Sr2RaSb2 (space group #164) was studied in ML-r2SCAN and r2SCAN+rVV10, where its static dielectric constant equals 12.6.
Within ML-r2SCANh, BaCN2 (barium cyanamide) (space group #12) is found to have a static dielectric constant of 8.9.
Within ML-r2SCAN+U and HSE06, NiGeCr2O6 (space group #146) is found to have a static dielectric constant of 10.7.
InAcN2 (space group #62) was studied in ML-r2SCAN, where its static dielectric constant equals 34.9.
Within ML-r2SCAN, TaHoLa2O7 (space group #74) is found to have a static dielectric constant of 34.6.
Within ML-r2SCANh, NaH2PO4·H2O (space group #33) is found to have a static dielectric constant of 5.06.
Within ML-r2SCAN, VCuLi2O4 (space group #33) is found to have a static dielectric constant of 9.8.
Ga2BiS4 (space group #126) was studied in ML-r2SCANh, where its static dielectric constant equals 14.3.
LiHoS2 (space group #96) was studied in ML-r2SCANh, where its static dielectric constant equals 14.8.
Ca5BeO6 (space group C2/m) was studied in ML-r2SCAN+U and HSE06, where its static dielectric constant equals 20.2.
Within ML-r2SCAN, ZnNaAs (space group #129) is found to have a static dielectric constant of 17.8.
Within ML-r2SCAN, Ba3SbN (space group #221) is found to have a static dielectric constant of 55.7.
Within ML-r2SCAN and r2SCAN+rVV10, Li2SiTe3 (space group #9) is found to have a static dielectric constant of 8.3.
Within ML-r2SCAN, Au2Ca5O8 (space group #139) is found to have a static dielectric constant of 14.0.
Within ML-r2SCAN, Sr3Ca9As4S12 (space group C2/m) is found to have a static dielectric constant of 12.3.
Cr3Ba4O10 (space group #139) was studied in ML-r2SCAN+U and HSE06, where its static dielectric constant equals 30.9.
Within ML-r2SCAN, Al2ZnSrS5 (space group #12) is found to have a static dielectric constant of 10.4.
Within ML-r2SCANh, TcY6BaO14 (space group #160) is found to have a static dielectric constant of 19.7.
Within ML-r2SCAN, Mg2MnWO6 (space group R3) is found to have a static dielectric constant of 17.6.
TiSmAs3O11 (space group #115) was studied in ML-r2SCAN0, where its static dielectric constant equals 11.5.
Within ML-r2SCAN and r2SCAN+rVV10, In3AgSe5 (space group #20) is found to have a static dielectric constant of 11.2.
CuY2O4 (space group #64) was studied in ML-r2SCAN and HSE06, where its static dielectric constant equals 15.2.
Within ML-r2SCAN, AgTbO2 (space group I41/amd) is found to have a static dielectric constant of 15.3.
Within ML-r2SCAN, ordered Ga0.75Al0.25N (space group #215) is found to have a static dielectric constant of 9.3.
Ba7Cu4O12 (space group P21/c) was studied in ML-r2SCAN+U and HSE06, where its static dielectric constant equals 15.8.
Within ML-r2SCAN, ScLu2LaTe6 (space group #36) is found to have a static dielectric constant of 17.1.
double perovskite MgLa2GeO6 was studied in ML-HSE06, where its static dielectric constant equals 26.7.
SrRaSe2 (space group #166) was studied in ML-r2SCAN and r2SCAN+rVV10, where its static dielectric constant equals 11.3.
GaIn4Be3Te3As5 (space group #33) was studied in ML-r2SCAN+rVV10, where its static dielectric constant equals 12.3.
LiLaW2O8 (lithium lanthanum tungstate) (space group #2) was studied in ML-r2SCAN and HSE06, where its static dielectric constant equals 13.6.
Ag2SrSiSe2S2 (space group #5) was studied in ML-r2SCAN, where its static dielectric constant equals 13.7.
Within ML-r2SCAN, TaAl2SbO8 (space group #44) is found to have a static dielectric constant of 17.1.